Calculated results with some random noise added

A nitrogen-on-oxygen substitution (NO) in HfO2 (Pca2_1, No. 29) was studied in approximate hybrid DFT (HSE06), where its (0/-) thermodynamic transition level above the valence band edge equals 1.81 eV.